Crystal, Symmetry, Functional, Elastic stiffness constant C33 [GPa]
MgHg7MoP15, P21/c, ML-r²SCAN, 84
CaZrMn₁₃Si₃MoO₃₆, P3, ML-r2SCAN+U, 202
Sr4TaO4, I4/m, ML-r²SCAN, 156
Bi3VMo8, Immm, ML-r²SCAN, 157
Mn4B3C, Pm, ML-r²SCAN, 473
Cs₂TiHgSeS₃, Cmcm, ML-r2SCAN+rVV10, 42
HfMg₃NbCu₂Pt₇, C2/m, ML-r²SCAN, 263
LaScNi₄Ga₂, P6̄m2, ML-r²SCAN, 128
C₂₀H₁₈CdNb₂O₁₀, P1̄, ML-r2SCAN+rVV10, 31
RbYVBr₆, P3̄1c, ML-r2SCAN+U+rVV10, 14
Hg₃MgSe₄, I4̄2m, ML-r2SCAN+rVV10, 63
MnTi₂SbO₈, Cmmm, ML-r2SCAN+U, 433
Y4ZnTe3, R-3m, ML-r2SCAN+rVV10, 94
Li₄ZrO₄, P1̄, ML-r²SCAN, 150
CoTe₂Se₅, P321, ML-r²SCAN, 46
Y₂CuSn₆, Cmmm, ML-r²SCAN, 107
Ba13Am2V3O23, P-1, ML-r2SCAN+U, 139
WPt₆Au, P4/mmm, ML-r²SCAN, 337
Mg₄Bi₁₁Ru₁₁O₃₈, P2₁/m, ML-r²SCAN, 213
HfMoIn, I4mm, ML-r²SCAN, 199
La₂Y₂AlAg₃, Pmm2, ML-r²SCAN, 83
BaAu₂Al₂, I4/mmm, ML-r²SCAN, 85
Ca6La7Mg7V2Ir2, P4mm, ML-r²SCAN, 50
Ir₂PtZn₄, Pmm2, ML-r²SCAN, 284